Estimates from a network trained on simulations for possibly hypothetical materials (not calculations).

[ML-r²SCAN and r²SCAN+rVV10] SiTe (Cm): electronic permittivity = 10
[ML-r²SCAN0] DyBO3 (No. 2) (remark: without LO-TO splitting): highest zone-center phonon = 1415 cm⁻¹
[ML-r²SCAN+rVV10] amorphous Ti29.8B7.4O47.1N15.7 (remark: a learned potential made the glass): formation energy = -2.7 eV/atom
[ML-r²SCAN] Sr2Fe3As6Ir3 (No. 187): estimated band gap = 0.0 eV